Machine-learning estimates for possibly hypothetical materials (not simulated directly)

[ML-r²SCAN] Sr2La3Mg16Ga18 (P1): ρ(300 K) = 51 μΩ-cm
[ML-r²SCAN] SiGa3 (Immm, No. 71): ρ(300 K) = 10.7 μΩ-cm
[ML-r²SCAN] BiNi2Ac4Se6 (C2/m, No. 12): ρ(300 K) = 120 μΩ-cm
[ML-r²SCAN] Lu3OS2 (P-3m1, No. 164): ρ(300 K) = 55 μΩ-cm